# ML estimates for known or invented materials

Calculations on GeSiS4 (P1) with ML-DFT-r2SCAN yield a modulus of elasticity in shear of 16.0 GPa.
Calculations on Li2RuVO6 (Pc) with ML-DFT-HSE06 yield an estimated Eg of 1.92 eV.
With ML-DFT-r2SCAN, we obtain for TiW on amorphous SiO2 (remark: a learned potential made the glass) a work of separation with slabs frozen at the interface geometry of 3.02 J m⁻².
With ML-DFT-r2SCAN, we obtain for non-crystalline Si₀.₈₉Mg₀.₁₁O₁.₃₇₅N₀.₃₄₄ (remark: a learned potential made the glass) a low-frequency dielectric constant of 5.31.
Calculations on the (511) surface of Y₃Mg₂AlGaPt₅ (Fm3̄m, No. 225) with ML-DFT-r2SCAN yield a work function of 3.52 eV.
With ML-DFT-r2SCAN, we obtain for intermetallic PtAu₅ (C2/m, No. 12) a modulus of elasticity in shear of 26.3 GPa.
Calculations on radium manganese ruthenium oxide (Ra₃Mn₂RuO₉) (P1, No. 1) with ML-DFT-HSE06 yield an estimated Eg of 1.92 eV.
Calculations on AuZn/Ge(111) with ML-DFT-r2SCAN yield an interface energy of 0.59 J m⁻².
With ML-DFT-r2SCAN, we obtain for intermetallic Sc₁₂In₃Co₂Pt₁₀ (I4/m, No. 87) an ωp of 2.85 eV.
Calculations on cesium samarium mercury telluride (CsSmHgTe₃) (I4mm, No. 107) with ML-r²SCAN+rVV10 yield an electron effective mass of 0.31 mₑ.
Calculations on the CoAl(110)/Ca-terminated CaTiO₃(010) interface with ML-r²SCAN+rVV10 with HSE06 band edges yield an electron barrier height of 0.78 eV.
With ML-DFT-HSE06, we obtain for substitutional As on the S site in zirconium sulfide (ZrS₃) (P2₁/m, No. 11) (remark: further charges may be stable) a donor level (0/1+) above Ev of 1.10 eV.
Calculations on non-crystalline Hf₁₇Si₅₄Te₂₉ (at.%) with ML-r²SCAN with HSE06's shift (remark: a learned potential made the glass; this method failed a lab check) yield an estimated Tauc bandgap Eg of 1.29 eV.
With ML-r²SCAN+rVV10, we obtain for a neutral Br vacancy in potassium barium bismuth bromide (KBa₂BiBr₂) (P3̄m1, No. 164) (Br-rich) an energy of formation of 4.23 eV.
With ML-DFT-HSE06, we obtain for Ce₂NbFeSeO₂F₈ (C2, No. 5) an estimated Eg of 2.17 eV.
Calculations on Sb on Cd's site in CdSb2O6 (C2/m) with ML-DFT-HSE06 (remark: further charges may be stable) yield a donor level (0/1+) above Ev of 3.30 eV.
Calculations on the Al₀.₉₃₇₅Ga₀.₀₆₂₅As–Ge heterointerface grown on GaAs(001) with ML-HSE06+SOC (remark: this method failed a lab check) yield a VBO (Al₀.₉₃₇₅Ga₀.₀₆₂₅As − Ge) of -1.19 eV.
With ML-r²SCAN+rVV10 with HSE06 band edges, we obtain for the Pt₃Sn(111)/BeAl₂O₄(101) interface an electron barrier height of 5.13 eV.
Calculations on intermetallic Pd₇InBi₂ (C2/m, No. 12) with ML-DFT-r2SCAN yield an intrinsic resistivity at 300 K of 18.4 uOhm cm.
Calculations on Zr8Ir2C (C2/m) with ML-DFT-r2SCAN yield a modulus of elasticity in shear of 51 GPa.
With ML-DFT-r2SCAN, we obtain for the (001) surface of intermetallic VMn₃ (P2₁/m, No. 11) an E_ads(Cl) from r2SCAN of -2.03 eV.
With ML-DFT-r2SCAN, we obtain for non-crystalline (HfO₂)₀.₆₈₄(Sc₂O₃)₀.₃₁₆ (remark: a learned potential made the glass) a low-frequency dielectric constant of 20.0.
With ML-r²SCAN+rVV10, we obtain for the (111) surface of SnSi₂N₂ (Cmc2₁, No. 36) a surface energy of 1.75 J m⁻².
Calculations on amorphous Ge16Zr7Ga77 with ML-r²SCAN with HSE06's shift (remark: a learned potential made the glass; this method failed a lab check) yield an estimated Tauc bandgap Eg of 1.31 eV.
With ML-r²SCAN+rVV10, we obtain for hexagonal MgB₂(101̄1) on top of tetragonal CuInS₂(110) (remark: this method failed a lab check) an interfacial work of separation of 1.45 J m⁻².
With ML-DFT-HSE06, we obtain for substitutional Gd on the Mg site in ordered Mg₀.₅Zn₀.₅Se (P4̄m2, No. 115) (remark: further charges may be stable; 4f levels left out) a donor level (0/1+) above Ev of 2.93 eV.
Calculations on scandium platinum gallium arsenide (Sc₂Pt₂Ga₃As) (Cm, No. 8) with ML-DFT-r2SCAN yield a modulus of elasticity in shear of 53 GPa.
Calculations on intermetallic La₂Zn₅Cr₃Pt₁₀ (I4/mmm, No. 139) with ML-DFT-r2SCAN yield an intrinsic resistivity at 300 K of 54 uOhm cm.
Calculations on GaN with an amorphous Si₀.₇Y₀.₃O₁.₅₉Ge₀.₁₈ overlayer with ML-r²SCAN with hybrid band edges (remark: a learned potential made the glass; this method failed a lab check) yield a CBO (Si₀.₇Y₀.₃O₁.₅₉Ge₀.₁₈ − GaN) of 2.79 eV.
Calculations on the (110) surface of Cu5Te4 (I4/m) with ML-RPBE yield an energy of hydrogen adsorption with the revised Perdew–Burke–Ernzerhof (RPBE) functional of 0.35 eV.
With ML-r²SCAN+rVV10, we obtain for barium yttrium indium selenide (Ba₂YInSe₅) (Cmc2₁, No. 36) an estimated Eg of 1.63 eV.
Calculations on Zr₆Sc₄AlRu₃Au (Pm, No. 6) with ML-DFT-r2SCAN yield a K0 of 112 GPa.